Estimated by a model fitted to DFT

When a pair made of substitutional Ti and substitutional Be (TiC–BeC) in diamond (carbon) is calculated with ML-hybrid DFT (HSE06) (remark: shallow levels aren't counted), the (+1/0) CTL above the VBM is 0.99 eV.

When vacancy-mediated Sn diffusion on the Ge sublattice in germanium (doubly negative) is calculated with ML-estimated DFT (r2SCAN), the migration barrier is 1.17 eV.

When Mn migration by the interstitial mechanism in SnO2 (P42/mnm) (rutile, charge 0) is calculated with ML-predicted DFT (r2SCAN), the migration barrier is 0.31 eV.

We ran ML-hybrid DFT (HSE06) on Sb on Mo's site next to Ta on Mo's site in 2H-MoS2 (P63/mmc) (remark: shallow levels aren't counted) and found that its (−1/−2) CTL above the VBM is 0.3 eV.